Estimated by a model fitted to DFT

At the estimated HSE06 level, the Ti-on-Y substitution and substitutional Ag on the Y site side by side in cubic Y2O3 (Ia-3) shows a complex binding energy, Ag_Y(0) + Ti_Y(+1) → Ag_Y–Ti_Y(+1) of 0.59 eV.
According to estimated HSE06, the Te_Ge-Mn_i complex in diamond-cubic Ge (Fd-3m) has a binding energy (positive if they attract) (Te_Ge(+2) + Mn_i(0) → Te_Ge–Mn_i(+2)) of 0.16 eV.
According to ML-estimated HSE06, the 1NN complex of H at an interstitial site with Al occupying one C site in 3C-SiC has a binding energy for Al_C(+1) + H_i(+1) → Al_C–H_i(+2) of 0.6 eV.
At the estimated HSE06 level, an Al_C substitution next to a K_i interstitial in C (Fd-3m) shows a binding energy of the 0 complex of 1.25 eV.
At the surrogate HSE06 level, the Si_In-Fe_i pair in CuAu-I ordered InGaAs2 (P-4m2) (an ordered alloy) shows a binding energy for E_F pinned at the conduction band's bottom of 0.07 eV.
At the estimated HSE06 level, a K_i interstitial beside a chromium interstitial in tetragonal rutile SnO2 shows a binding energy of the complex formed via Cr_i(+2) + K_i(+1) → Cr_i–K_i(+3) of -0.48 eV.
According to ML-HSE06, the 1NN complex of Sn on the Al sublattice with a single Ta atom replacing Al in alpha-Al2O3 has a binding energy for all-neutral constituents of 1.81 eV.
At the surrogate HSE06 level, a single O vacancy as a nearest neighbour of one Ni atom in an interstitial position in β-Ga2O3 shows a stabilization energy of the pair in v_O(0) + Ni_i(0) → v_O–Ni_i(0) of 0.63 eV.
According to surrogate HSE06, the In_La-V_Al complex in rhombohedral LaAlO3 has a binding energy (positive if they attract) (In_La(0) + v_Al(-3) → In_La–v_Al(-3)) of 0.23 eV.
At the ML-estimated HSE06 level, As substituting for O and Ag substituting for In side by side in InGaZnO4 (P2/m) (an ordered alloy) shows an equilibrium binding energy at mid-gap of 2.68 eV.
At the surrogate HSE06 level, Li on the Hf site next to Sn at a Hf site in monoclinic HfO2 shows a binding energy when E_F lies at the conduction band's bottom of -0.83 eV.
According to ML-estimated DFT-HSE06, a pair made of a vanadium interstitial defect and a Ni interstitial defect in Si-I has an Eb (> 0 is attractive) for Niᵢ⁰ + vanadiumᵢ²⁺ ⇌ (Niᵢ–vanadiumᵢ)²⁺ of 0.19 eV.